Estimated by a model fitted to DFT

ML-estimated r2SCAN+rVV10 run on InP (100)/Rb2Se (110) interface finished: separation work = 0.67 J m-2
ML-estimated r2SCAN+rVV10 run on TiGe2 (010)/Ga4GeO8 (20-1) interface (remark: this method failed a lab check: work of separation) finished: separation work = 0.74 J m-2
ML-estimated r2SCAN+rVV10 run on TaIr3 (110)/Cu2GeSe3 (010) interface (remark: this method failed a lab check: work of separation) finished: separation work = 3.14 J m-2
ML-estimated r2SCAN+rVV10 run on Nb5N6 (10-10)/Pt (100) interface finished: separation work = 4.53 J m-2
ML-estimated r2SCAN+rVV10 run on I4/mmm In(101) on P4/mmm NbIr(100) finished: separation work = 3.41 J m-2
ML-estimated r2SCAN+rVV10 run on Ti3SiC2 (0001)/CoSn2 (100) interface finished: separation work = 3.08 J m-2
ML-estimated r2SCAN+rVV10 run on NbGa3 (001)/TaSi2 (10-10) interface finished: separation work = 3.11 J m-2
ML-estimated r2SCAN+rVV10 run on Im-3m W(100) on I-42d CuAlS2(110) (remark: this method failed a lab check: work of separation) finished: separation work = 2.75 J m-2
ML-estimated r2SCAN+rVV10 run on Nb5Se4 (110)/TaB (111) interface finished: separation work = 2.08 J m-2
ML-estimated r2SCAN+rVV10 run on fcc Co (110)/PtAs2 (110) interface (remark: this method failed a lab check: work of separation) finished: separation work = 2.89 J m-2
ML-estimated r2SCAN+rVV10 run on P63/mmc Nd(0001) on Pm-3m LaCd(111) finished: separation work = 1.74 J m-2
ML-estimated r2SCAN+rVV10 run on Th (100)/NdB3O6 (10-1) interface (remark: this method failed a lab check: work of separation) finished: separation work = 1.38 J m-2
ML-estimated r2SCAN+rVV10 run on TiN(001) on LaPO4(001) (monazite structure) (remark: this method failed a lab check: a work of adhesion's change between two substrates) finished: ideal work of separation (W_sep) = 0.88 J m-2
ML-estimated r2SCAN+rVV10 run on P-3m1 MgI2(0001) on Ama2 Sr2SnS4(100) finished: separation work = 0.2 J m-2
ML-estimated r2SCAN+rVV10 run on Sn (110)/MgPSe3 (0001) interface (remark: this method failed a lab check: work of separation) finished: separation work = 0.3 J m-2
ML-estimated r2SCAN+rVV10 run on Fm-3m Au(110) on I4/mcm Fe2B(101) finished: separation work = 2.93 J m-2
ML-estimated r2SCAN+rVV10 run on Zr (0001)/La2O2Se (0001) interface (remark: this method failed a lab check: work of separation) finished: separation work = 1.73 J m-2
ML-estimated r2SCAN+rVV10 run on VC (110)/NiAl (110) interface (remark: this method has passed no lab check, and failed one on pairs that react) finished: ideal work of separation (W_sep) = 3.82 J m-2
ML-estimated r2SCAN+rVV10 run on Na (110)/Pt2Si3 (0001) interface finished: separation work = 1.64 J m-2
ML-estimated r2SCAN+rVV10 run on V2AlC (0001)/BiTaO4 (010) interface (remark: this method failed a lab check: work of separation) finished: separation work = 2.05 J m-2
ML-estimated r2SCAN+rVV10 run on Cmce KO(110) on Fm-3m CaF2(110) finished: separation work = 0.67 J m-2
ML-estimated r2SCAN+rVV10 run on monoclinic Al2O3 (100)/KMgF3 (100) interface finished: separation work = 1.4 J m-2
ML-estimated r2SCAN+rVV10 run on Cmmm BiTi8O7(010) on P63mc ZnS(10-10) [4H polytype] (remark: this method failed a lab check: work of separation) finished: separation work = 0.83 J m-2
ML-estimated r2SCAN+rVV10 run on NiGe (011)/Ca (111) interface (remark: this method has passed no lab check, and failed one on pairs that react) finished: ideal work of separation (W_sep) = 2.41 J m-2
ML-estimated r2SCAN+rVV10 run on F-43m CuI(110) on Pnma Sr3SiO(100) finished: separation work = 0.64 J m-2
ML-estimated r2SCAN+rVV10 run on YZn (100)/In2S3 (001) interface (remark: this method failed a lab check: work of separation) finished: separation work = 3.03 J m-2
ML-estimated r2SCAN+rVV10 run on Ni (111)/Co2Si (101) interface finished: separation work = 4.57 J m-2
ML-estimated r2SCAN+rVV10 run on PtSn (10-11)/Nb (110) interface finished: separation work = 3.5 J m-2
ML-estimated r2SCAN+rVV10 run on Ti8C5 (01-15)/OsP2 (010) interface (remark: this method failed a lab check: work of separation) finished: separation work = 3.27 J m-2
ML-estimated r2SCAN+rVV10 run on TiGe2 (111)/cubic TaN (100) interface finished: separation work = 1.89 J m-2
ML-estimated r2SCAN+rVV10 run on MoSi2 (001)/Sb (0001) interface finished: separation work = 0.84 J m-2
ML-estimated r2SCAN+rVV10 run on In (110)/PtSi (011) interface finished: separation work = 1.63 J m-2